compound & method & remark & formation energy [eV/atom] \\
\hline
amorphous Si$_{0.38}$Sr$_{0.24}$Sc$_{0.19}$La$_{0.19}$O$_{1.57}$ & ML-DFT-r2SCAN & a learned potential made the glass & -3.36 \\
amorphous Si$_{0.05}$As$_{0.6}$Se$_{0.35}$ & ML-r2SCAN+D3 & a learned potential made the glass & 0.01 \\
amorphous Ge$_{0.54}$Si$_{0.09}$As$_{0.28}$Te$_{0.09}$ & ML-r2SCAN+D3 & a learned potential made the glass & -0.01 \\
amorphous silicon magnesium titanium oxynitride (Mg/(Si+Mg+Ti) = 0.32, Ti/(Si+Mg+Ti) = 0.06, N/(N+O) = 0.36) & ML-DFT-r2SCAN & a learned potential made the glass & -2.22 \\
amorphous Ti$_{0.52}$Al$_{0.27}$Si$_{0.21}$O$_{1.86}$ & ML-DFT-r2SCAN & a learned potential made the glass & -2.99 \\
amorphous Si$_{0.44}$Mg$_{0.3}$Al$_{0.26}$O$_{1.57}$ & ML-DFT-r2SCAN & a learned potential made the glass & -2.97 \\
amorphous Ge$_{0.47}$Si$_{0.13}$As$_{0.05}$Se$_{0.35}$ & ML-r2SCAN+D3 & a learned potential made the glass & -0.07 \\
amorphous As-Te-Ge (30 at.% Te and 20 at.% Ge, balance As) & ML-r2SCAN+D3 & a learned potential made the glass & 0.10 \\
amorphous silicon lanthanum oxynitride (La/(Si+La) = 0.15, N/(N+O) = 0.22) & ML-DFT-r2SCAN & a learned potential made the glass & -2.56 \\
amorphous La49Si48Ti3 oxide & ML-DFT-r2SCAN & a learned potential made the glass & -3.38 \\
amorphous Ga$_{0.14}$Ge$_{0.07}$Te$_{0.79}$ & ML-r2SCAN+D3 & a learned potential made the glass & -0.04 \\
amorphous germanium tantalum magnesium oxynitride (Ta/(Ge+Ta+Mg) = 0.42, Mg/(Ge+Ta+Mg) = 0.06, N/(N+O) = 0.3) & ML-DFT-r2SCAN & a learned potential made the glass & -1.95 \\
amorphous Al73As27 oxide & ML-DFT-r2SCAN & a learned potential made the glass & -2.80 \\
amorphous Ga12Ge5Te83 & ML-r2SCAN+D3 & a learned potential made the glass & -0.01 \\
amorphous lanthanum silicon aluminum oxynitride (Si/(La+Si+Al) = 0.37, Al/(La+Si+Al) = 0.25, N/(N+O) = 0.34) & ML-DFT-r2SCAN & a learned potential made the glass & -2.62 \\
amorphous Al$_{0.67}$Si$_{0.17}$Ti$_{0.16}$O$_{1.67}$ & ML-DFT-r2SCAN & a learned potential made the glass & -3.09 \\